Approximate values from a learned model for real and hypothetical materials.

We ran ML-r²SCAN on a neutral vacant O site in NiGePoO [#129] (at the O-rich extreme) and found that its defect formation energy is 3.17 eV.
We ran ML-PBEsol+SOC on SrNi2Ga2 intermetallic [#129] and found that its phonon-limited resistivity at 300 K is 32.9 μΩ cm.
When Ni(111)/corundum-structured In2O3(11−20) is calculated with ML-r²SCAN+rVV10 with HSE06 band edges, the electron barrier is -0.41 eV.
We ran ML-r²SCAN+rVV10 on bilayer MgIn2Se4 (remark: this method failed a lab check) and found that its work of separation is 0.256 J/m².
When AlSiSe3 [#162] is calculated with ML-DD-RSH-CAM with spin-orbit coupling, the predicted band gap is 2.81 eV.
When 1L-MoTe2 in contact with Nb2CS2 is calculated with ML-r²SCAN+rVV10 with HSE06 band edges (remark: this method failed a lab check), the electron barrier is 1.39 eV.
We ran an ML model of the study of adsorption in HSE06+D4 (starting from r²SCAN's structures) on a (20-1) slab of LiTi5S8 (lithium titanium sulfide) [#12] and found that its adsorption energy of H by HSE06+D4 is 0.49 eV.
When a (100) slab of K2Sr3Ga6Au13 intermetallic [#107] is calculated with ML-r²SCAN, the adsorption energy of H by r2SCAN is -0.24 eV.
We ran ML-r²SCAN+rVV10 with HSE06 band edges on a substitutional Sb impurity at the S site in Nb2S9 (niobium sulfide) [#2] (remark: further charges may be stable) and found that its transition level above valence band (0/-1) is 0.73 eV.
When CsKCa2TeBr4 [#42] is calculated with ML-r²SCAN+rVV10, the mean electron mass is 0.52 m_e.
We ran ML-r²SCAN on CoNi3Sn16Rh4 [Immm] and found that its energy of formation is -0.21 eV/atom.
When WBaCTe2 [#156] is calculated with ML-r²SCAN+rVV10, the predicted band gap is 0.00 eV.
When Mo2N on GaAs(001) is calculated with ML-r²SCAN, the interface energy is 1.22 J/m².
We ran ML-HSE06 on Al4SiS4 [Cc] and found that its predicted band gap is 2.68 eV.
We ran ML-HSE06 on strontium hydroxide bromide (Sr(OH)Br) [#115] and found that its electronic permittivity is 2.90.
We ran ML-r²SCAN with HSE06's shift on amorphous 71SiO2·26.5B2O3·2.6P2O5 (remark: a learned potential made the glass; this method failed a lab check) and found that its predicted Tauc gap is 8.17 eV.
When Sc8Co2Cu3SnW2 [P1] is calculated with ML-r²SCAN, the bulk modulus is 100 GPa.
When Li2Yb3Ag2Sb3O14 [#2] (at 300 kelvin) is calculated with ML-r²SCAN, the isotopically pure lattice thermal conductivity is 1.83 W/(m K).
We ran ML-r²SCAN+rVV10 with HSE06 band edges on C2/c LaNbO4(110) on Pnma PrScO3(101) (remark: 4f levels left out) and found that its valence offset (film less substrate) is -0.37 eV.
When Rh and Si on each other's sites in RhPd3Si2 [Pmc21] (charge: 0) is calculated with ML-r²SCAN, the energy to exchange two nearby atoms is 2.35 eV.
When a dilute S impurity in selenium (Se) [#194] is calculated with ML-r²SCAN, the heat of solution from its element is 0.01 eV.
We ran ML-HSE06 on the (11-20) surface of Nd3CuGeS7 [P63] (from the bulk band edges) (remark: 4f levels left out) and found that its ionization energy is 4.83 eV.
When a neutral vacant Hf site in hafnium monosilicide (HfSi) [#63] (at the Hf-rich extreme) is calculated with ML-r²SCAN, the defect formation energy is 3.51 eV.
When a-C82H18 (at.%, density 2.417 g/cm³) is calculated with ML-r²SCAN+rVV10 (remark: a learned potential made the glass), the Young's modulus is 343 GPa.
We ran ML-r²SCAN+rVV10 on As2O5 [Cmcm] and found that its mean electron mass is 0.37 m_e.
When the (102) surface of RbNa2PO4 [I-42m] is calculated with ML-r²SCAN, the ionization energy is 4.35 eV.
When the Si/Si0.75Ge0.25 heterojunction, strained to Ge (110) is calculated with ML-HSE06+SOC (remark: this method failed a lab check), the electron barrier from the first layer into the second is 0.14 eV.
We ran ML-HSE06 on a (001) slab of Ra2CdIn2O6 (radium cadmium indium oxide) [#139] (from the bulk band edges) and found that its ionization energy is 4.70 eV.
When a (12-32) slab of PdTl2As (palladium thallium arsenide) [#160] is calculated with an ML model of the study of adsorption in HSE06 (starting from r²SCAN's structures), the adsorption energy of H by HSE06 is 0.14 eV.
When a dilute Ag impurity in lanthanum (La) [#194] is calculated with ML-r²SCAN, the heat of solution from its element is -0.03 eV.
When orthorhombic CaSnO3(010) deposited on NdSe2(100) is calculated with ML-r²SCAN+rVV10 (remark: this method failed a lab check), the work of separation is 1.46 J/m².
We ran ML-PBEsol on a (01-15) slab of Zr5Ga2C3 (zirconium gallium carbide) [#166] and found that its surface energy is 2.08 J/m2.